{"formula": "La4FeSeTe6", "sg": "Cm, monoclinic", "xc": "ML-r2SCAN", "max. phonon frequency [cm^-1]": 192}
{"formula": "La3N4H3", "sg": "I4mm", "xc": "ML-r2SCAN", "cohesive energy [eV/atom]": 4.83}
{"formula": "La2CoAgN", "sg": "P4/mmm, tetragonal", "xc": "ML-r2SCAN", "Debye temperature [K]": 279}
{"formula": "Rb3Y2CrTe6", "sg": "C2/m, monoclinic", "xc": "ML-r2SCAN+rVV10", "CB1–CB2 separation within the CBM spin channel [eV]": 0.01}
{"formula": "Gd4IrTe3", "sg": "P21/m, monoclinic", "xc": "ML-r2SCAN", "lowest Drude plasma frequency [eV]": 1.24}
{"formula": "Rb2Pd3Se4", "sg": "Fddd, orthorhombic", "case": "point defect O(Se), in the growth regime where the defect forms most readily", "xc": "ML-r2SCAN+rVV10 with HSE06 band edges", "remark": "further charges may be stable", "defect formation energy at the valence band maximum (q = 0) [eV]": 0.92}
{"formula": "La2Cu3Ga3", "sg": "Pm, monoclinic", "xc": "ML-r2SCAN", "reflectance at 650 nm [%]": 56.3}
{"formula": "Cu6Se2S", "sg": "C2/m, monoclinic", "xc": "ML-r2SCAN+rVV10", "figure of merit ρ_0λ [×10⁻¹⁶ Ω m²]": 222}